Crystal	Space group	System	Functional	Remark	Transition level above valence band (0/-1) [eV]
Ag2 O4 Pm1 Sc1	#164	silver vacancy	ML-DD-RSH-CAM	further charges may be stable; 4f levels left out	0.75
BaMgGaCl7	P21/c	S on Cl's site	ML-r2SCAN with HSE06 band edges	further charges may be stable	2.45
Rb7 Te4 Tl1	#166	thallium vacancy	ML-HSE06	further charges may be stable	0.85
As4 Cd1 In2 Si1	#121	lithium on the cadmium site	ML-DD-RSH-CAM	further charges may be stable	0.00
Ge1 N6 Sc2 Zn4	#33	interstitial nitrogen	ML-r2SCAN with HSE06 band edges	further charges may be stable	1.94
Al4CO4 (aluminium tetraoxycarbide)	#36	bromine on the oxygen site	ML-r2SCAN with HSE06 band edges	further charges may be stable	4.73
Al1 Bi1 Ni2 Zr2	#122	aluminum vacancy	ML-HSE06	further charges may be stable	0.52
Rb2KUTe4	P2/m	Te on Rb's site	ML-r2SCAN+rVV10 with HSE06 band edges	further charges may be stable	0.82